A fitted model's guesses for materials that may not exist (not simulated directly)

According to ML-r2SCAN, SiO₂/HfO₂ (amorphous, oxide dipole layer with Dy/Pa = 75/25) (remark: a learned potential made the glass; this method failed a lab check; the HfO2 is largely crystalline) has a ΔVt of -0.255 V. At the ML-r2SCAN level, amorphous SiO2/HfO2 with an oxide layer of 50% P and 50% W (remark: a learned potential made the glass; this method failed a lab check; the HfO2 is largely crystalline) shows a ΔVt of -0.353 V. According to ML-r2SCAN, SiO₂/HfO₂ (amorphous, oxide dipole layer with Cs/In = 50/50) (remark: a learned potential made the glass; this method failed a lab check; the HfO2 is largely crystalline) has a ΔVt of -1.265 V. According to ML-r2SCAN, SiO₂/HfO₂ (amorphous, oxide dipole layer with Sr/Zr = 75/25) (remark: a learned potential made the glass; this method failed a lab check; the HfO2 is largely crystalline) has a ΔVt of -0.946 V. At the ML-r2SCAN level, amorphous SiO2/HfO2 with an oxide layer of 75% Li and 25% Sr (remark: a learned potential made the glass; this method failed a lab check; the HfO2 is largely crystalline) shows a ΔVt of -0.965 V. According to ML-r2SCAN, SiO₂/HfO₂ (amorphous, oxide dipole layer with P/Tc = 75/25) (remark: a learned potential made the glass; this method failed a lab check; the HfO2 is largely crystalline) has a ΔVt of -0.459 V. At the ML-r2SCAN level, SiO₂/HfO₂ (amorphous, oxide dipole layer with Li/Mo = 50/50) (remark: a learned potential made the glass; this method failed a lab check; the HfO2 is largely crystalline) shows a ΔVt of -0.761 V. At the ML-r2SCAN level, SiO₂/HfO₂ (amorphous, oxide dipole layer with P/Sr = 50/50) (remark: a learned potential made the glass; this method failed a lab check; the HfO2 is largely crystalline) shows a ΔVt of -0.692 V.